Surrogate-model predictions

Pa-3 CuS2(100) on P4/mbm V3B2(100); ML-r2SCAN+rVV10; ideal work of separation (W_sep) 4.43 J/m2
cuprite-type Cu₂O(111)–Mo(110) interface; ML-r2SCAN+rVV10 (remark: this method failed a lab check: a work of adhesion's change between two substrates); separation work 3.01 J/m2
TaN-terminated ε-Fe2N-type Ta₂N(101̄1)–NiAl(110) interface; ML-r2SCAN+rVV10 (remark: this method has passed no lab check, and failed one on pairs that react); separation work 2.63 J/m2
Pnnm CrB4(101) on Fm-3m HoS(100); ML-r2SCAN+rVV10; ideal work of separation (W_sep) 2.29 J/m2
I4/mmm SrGa4(112) on P6/mmm NbAu2(11-20); ML-r2SCAN+rVV10; ideal work of separation (W_sep) 2.44 J/m2
CuZn(110) on K-ended KMgF3(001) (cubic perovskite structure); ML-r2SCAN+rVV10 (remark: this method failed a lab check: a work of adhesion's change between two substrates); separation work 0.28 J/m2
Pm-3m CoGa(110) on P6/mmm MgB2(10-11); ML-r2SCAN+rVV10; ideal work of separation (W_sep) 2.63 J/m2
orthorhombic SnS(100)/SiC(110) [F4̄3m]; ML-r2SCAN+rVV10; ideal work of separation (W_sep) 1.52 J/m2
rhombohedral Ge₄As₂Te₇(0001)/tetragonal Ga₂Te₅(100); ML-r2SCAN+rVV10; ideal work of separation (W_sep) 0.24 J/m2
cubic LaCd(110)/trigonal CaI₂(0001); ML-r2SCAN+rVV10 (remark: this method failed a lab check: work of separation); ideal work of separation (W_sep) 0.3 J/m2
hexagonal Re(101̄0)/tetragonal InGaP₂(100) [zincblende (110)]; ML-r2SCAN+rVV10 (remark: this method failed a lab check: work of separation); ideal work of separation (W_sep) 3.12 J/m2
orthorhombic YSi(001)/hexagonal MoS₂(0001); ML-r2SCAN+rVV10 (remark: this method failed a lab check: work of separation); ideal work of separation (W_sep) 0.91 J/m2